Estimates, from a fitted model

# ML-estimated energy gap [eV]
Pb<sub>0.48</sub>Ag<sub>0.52</sub>S, 0.9
Be<sub>0.06</sub>In<sub>0.94</sub>Te<sub>0.09</sub>As<sub>0.91</sub>, 0.57
Li<sub>2</sub>Ge<sub>0.5</sub>Zr<sub>0.5</sub>Se<sub>3</sub>, 1.6
ZnAl2Sb2O7, 4.0
NaFePS4 (Pnma), 1.9
Se0.99Te0.01, 1.9
NaBTe<sub>2</sub>O<sub>8</sub>, 3.2
Dy<sub>3</sub>CuGeS<sub>7</sub>, 2.4